Approximate values from a learned model for possibly hypothetical materials (not calculations):

Calculations on K2PtO2 in Pnma (at 300 K) with ML-DFT (r2SCAN) yield a median lifetime (heat carriers) of 7.4 ps.